Formula	Functional	Remark	Schottky barrier to the conduction band [eV]
CdZnTe2(110) with a VGe2 overlayer	ML-r²SCAN with HSE06 band edges	this method failed a lab check	0.66